Al4BiTe5AsS3 (space group No. 12)
functional: ML-r2SCAN and r2SCAN+rVV10
static dielectric constant κ: 19.3